Estimated by a model fitted to DFT

diamond-cubic Ge (Fd-3m), Bi on Ge's site next to interstitial C; ML-estimated HSE06 (remark: shallow levels aren't counted); transition level above valence band (0/-1): 0.63 eV
2H-tungsten diselenide, Re-on-W substitution paired with a Re-on-W substitution; ML-HSE06 (remark: shallow levels aren't counted); transition level above valence band (+2/+1): 0.49 eV
4H-silicon carbide, As-on-Si substitution paired with a Ga-on-C substitution; ML-HSE06 (remark: shallow levels aren't counted); transition level above valence band (+2/+1): 0.12 eV
monoclinic gallium oxide, Br-on-O substitution paired with a Mo-on-Ga substitution; ML-predicted HSE06 (remark: shallow levels aren't counted); transition level above valence band (+3/+2): 1.58 eV
baddeleyite-type hafnium oxide, Cu-on-Hf substitution paired with a Si-on-Hf substitution; ML-estimated HSE06 (remark: shallow levels aren't counted); transition level above valence band (0/-1): 0.99 eV
anatase TiO2 (I41/amd), C on O's site next to Mg on Ti's site; estimated HSE06 (remark: shallow levels aren't counted); transition level above valence band (+2/0): 3.44 eV
gallium nitride, Si-on-N substitution paired with a Ni interstitial defect; ML-estimated HSE06 (remark: shallow levels aren't counted); transition level above valence band (+2/+1): 0.53 eV
gallium phosphide, As-on-Ga substitution paired with a Mg-on-Ga substitution; ML-HSE06 (remark: shallow levels aren't counted); transition level above valence band (+1/0): 1.14 eV
hexagonal lanthanum oxide, Nb-on-La substitution paired with a C interstitial defect; surrogate HSE06 (remark: shallow levels aren't counted); transition level above valence band (0/-1): 3.88 eV
silicon, substitutional As paired with a Co interstitial defect; ML-HSE06 (remark: shallow levels aren't counted); transition level above valence band (+1/0): 0.85 eV
molybdenite (molybdenum disulfide) (P6₃/mmc), Si-on-Mo substitution paired with a Ta-on-Mo substitution; surrogate HSE06 (remark: shallow levels aren't counted); transition level above valence band (-1/-2): 0.74 eV
β-silicon nitride (P6₃/m), Sc-on-Si substitution paired with a vacant Si site; estimated HSE06 (remark: shallow levels aren't counted); transition level above valence band (-3/-4): 3.47 eV
gallium arsenide, Sb-on-Ga substitution paired with a Li interstitial defect; ML-estimated HSE06 (remark: shallow levels aren't counted); transition level above valence band (+3/+1): 1.04 eV
α-quartz silica (P3₂21), Ge-on-Si substitution paired with an Y-on-Si substitution; ML-estimated HSE06 (remark: shallow levels aren't counted); transition level above valence band (+1/0): 0.97 eV
Si2N2O (Cmc21), Na on Si's site next to Ni on Si's site; estimated HSE06 (remark: shallow levels aren't counted); transition level above valence band (0/-1): 1.37 eV
indium phosphide, Cd-on-In substitution paired with a Mn-on-In substitution; ML-estimated HSE06 (remark: shallow levels aren't counted); transition level above valence band (-1/-2): 0.83 eV
corundum (alumina), Fe-on-Al substitution paired with an Al interstitial; surrogate HSE06 (remark: shallow levels aren't counted); transition level above valence band (+1/0): 6.43 eV
antiferrodistortive strontium titanate, Fe-on-Ti substitution paired with a Ni interstitial defect; ML-estimated HSE06 (remark: shallow levels aren't counted); transition level above valence band (-1/-2): 3.12 eV
zircon-type ZrSiO₄, As-on-O substitution paired with a Li interstitial defect; ML-estimated HSE06 (remark: shallow levels aren't counted); transition level above valence band (0/-2): 6.06 eV
C-type yttrium oxide, Ga-on-O substitution paired with a Zn-on-Y substitution; ML-estimated HSE06 (remark: shallow levels aren't counted); transition level above valence band (0/-1): 3.59 eV
cubic indium oxide, Sr-on-In substitution paired with a Ti-on-In substitution; surrogate HSE06 (remark: shallow levels aren't counted); transition level above valence band (+2/+1): 0.13 eV
2H-tungsten disulfide, P-on-W substitution paired with a Se-on-S substitution; ML-HSE06 (remark: shallow levels aren't counted); transition level above valence band (0/-1): 0.16 eV
cuprite (cuprous oxide), Si-on-O substitution paired with a F interstitial defect; ML-predicted HSE06 (remark: shallow levels aren't counted); transition level above valence band (0/-1): 0.77 eV
CaF2 (Fm-3m), Be on Ca's site next to Cl on F's site; estimated HSE06 (remark: shallow levels aren't counted); transition level above valence band (+2/+1): 1.44 eV